Approximate values from a learned model for possibly hypothetical materials:

## LiGeAlO4 (space group I-4, tetragonal)
ML-DFT-r2SCAN results
bulk modulus: 72 GPa

## hexagonal In2Se3(10-10)/cubic La2Hf2O7(110) interface
ML-r²SCAN+rVV10 results
remark: this method failed a lab check
work of separation W_sep: 0.6 J m-2

## Hf5Sn3/c-BN(110) interface
ML-r²SCAN with HSE06 band edges results
remark: this method failed a lab check
electron Schottky barrier: 3.0 eV

## Y2NBr3 (space group P-1, triclinic)
ML-r²SCAN+rVV10 and HSE06 results
electronic part of the relative permittivity (ε_el): 4.0

## C13H10F3N3P2 (space group P-1, triclinic)
ML-r²SCAN+rVV10 results
estimated E_g: 3.4 eV

## β-Al1.5Ga0.5O3/β-AlGaO3 interface, strained to β-AlIn0.25Ga0.75O3 (010)
an ML model of a dielectric-dependent hybrid + SOC results
remark: this method failed a lab check
conduction-band edge of the second layer above that of the first layer: -0.4 eV

## NbPSeF14 (space group P2_1, monoclinic)
ML-r²SCAN+rVV10 results
electron effective mass m*: 22 m_e

## Cr4Ho5 (space group Pnma, orthorhombic)
ML-DFT-r2SCAN results
bulk modulus: 53 GPa